Machine-learning estimates for real and hypothetical materials.

Task: estimate the ML-DFT (r2SCAN) result for CaFeSb (space group I4_1md, no. 109).
Answer: free-carrier plasma frequency 1.24 eV

Q: What does ML-DFT (r2SCAN) give for Ta5Ti5Si6 (space group P6/mmm, no. 191)?
A: The r2SCAN plasma frequency is 2.40 eV.